Surrogate-model predictions

ZrO2 [P21/c], interstitial cobalt (Co_i) diffusion, monoclinic, q = +2
functional: estimated DFT-r2SCAN
migration barrier: 3.2 eV

Sc2O3 [Ia-3], interstitial platinum (Pt_i) diffusion, bixbyite, q = +2
functional: ML-predicted DFT-r2SCAN
migration barrier: 1.78 eV

SiC [F-43m], cadmium–vacancy pair moving on the carbon sublattice, 3C, q = 0
functional: ML-estimated DFT-r2SCAN
migration barrier: 5.72 eV

SnO [P4/nmm], interstitial cobalt (Co_i) diffusion, tetragonal, q = +1
functional: surrogate DFT-HSE06
migration barrier: 0.65 eV